formula, functional, remark, result
monolayer PbI2/Pt3Sn(111), ML-r²SCAN+rVV10, -, rigid work of separation 0.34 J/m2
B2 ErMg(100)/orthorhombic Si2N2O(100) stack, ML-r²SCAN+rVV10 with HSE06 band edges, this method failed a lab check; 4f levels left out, barrier height ΦBn 2.91 eV